ScAuAg2 (space group Cmcm)
functional: ML-r²SCAN
shear modulus: 33.7 GPa

Ti2SSe3 (space group Pm)
functional: ML-r2SCAN+rVV10
shear modulus: 24.8 GPa

VMg2O3 (space group Ibam)
functional: ML-r2SCAN+U and HSE06
electronic permittivity: 3.66

glassy tungsten zirconium zinc oxide (W0.81Zr0.1Zn0.09O2.72)
functional: ML-r2SCAN+rVV10
remark: a learned potential made the glass
Young's modulus: 41.1 GPa